A fitted model's guesses for materials that may not exist:

Sr$_{8}$Ga$_{8}$Ag$_{5}$Te$_{6}$Au$_{5}$ (P$\bar{4}$m2, tetragonal); ML-DFT-r2SCAN; estimated bandgap: 0.00 eV